Output of a DFT surrogate for real and hypothetical materials.

- tetragonal CaFe$_{2}$P$_{2}$ (I4/mmm): ML-DFT (PBEsol) phonon-limited resistivity at 300 K 42.1 μΩ cm